These calculated values have been blurred a little, so none is exact

Within approximate HSE, Mg replacing Si neighboring Ga replacing Si in 4H-SiC is found to have an acceptor level (0/-1) above Ev of 0.53 eV. Within approximate HSE, S replacing O neighboring C replacing O in monoclinic HfO2 (remark: C_O–S_O(+6) may not be converged; C_O–S_O(+4) may not be converged; a level of C_O–S_O may be missing) is found to have a transition level (+6/+4) above Ev of 1.9 eV. C replacing O neighboring Al replacing In in bixbyite In2O3 was studied in approximate HSE, where its transition level (+4/+2) above Ev equals 2.28 eV. Within approximate HSE, a B monovacancy neighboring C replacing N in hexagonal BN (remark: C_N–v_B(+2) can rearrange into a lower defect; C_N–v_B(+1) can rearrange into a lower defect; C_N–v_B can rearrange into a lower defect) is found to have a double donor level (+2/+1) above Ev of 1.97 eV. Within approximate HSE, a F interstitial defect neighboring Ge replacing Zr in monoclinic ZrO2 in #14 (remark: Ge_Zr–F_i(+2) can rearrange into a lower defect; Ge_Zr–F_i can rearrange into a lower defect; the host may rearrange around Ge_Zr–F_i(+2)) is found to have a transition level (+2/0) above Ev of -0.32 eV. A vacancy of Ga next to a vacancy of N in wurtzite GaN in P63mc was studied in approximate HSE (remark: a lower state of v_Ga–v_N(+2) may be missing), where its double donor level (+2/+1) above Ev equals 0.85 eV. Within approximate HSE, As on Ge's site next to a vacancy of Ge in rutile GeO2 in P42/mnm (remark: As_Ge–v_Ge can rearrange into a lower defect) is found to have a triple acceptor level (-2/-3) above Ev of 2.25 eV. Mg on Zn's site next to a vacancy of Ga in InGaZnO4 in P2/m (an ordered alloy) was studied in approximate HSE (remark: the host may rearrange around Mg_Zn–v_Ga(0)), where its transition level (0/-3) above Ev equals 1.88 eV. Within approximate HSE, Ti on Hf's site next to Y on Zr's site in HfZrO4 in Pc (an ordered alloy) (remark: the host may rearrange around Ti_Hf–Y_Zr(+1)) is found to have a donor level (+1/0) above Ev of 0.68 eV. C on O's site next to S on O's site in alpha-quartz SiO2 in P3221 was studied in approximate HSE (remark: C_O–S_O(-1) has rearranged away from the named sites; C_O–S_O(-2) has rearranged away from the named sites), where its double acceptor level (-1/-2) above Ev equals 5.31 eV. A H interstitial defect neighboring Mg replacing Al in AlN was studied in approximate HSE, where its transition level (0/-2) above Ev equals 4 eV. Within approximate HSE, a H interstitial defect neighboring an O monovacancy in wurtzite BeO is found to have a transition level (-1/-3) above Ev of 8.29 eV.